Surrogate-model predictions

Task: estimate the ML-r2SCAN+rVV10 result for Co (110) (Fm-3m) on top of PdF4 (010) (Fdd2) (remark: this method failed a lab check: work of separation).
Answer: work per unit area to separate the interface into two free surfaces 3.81 J m-2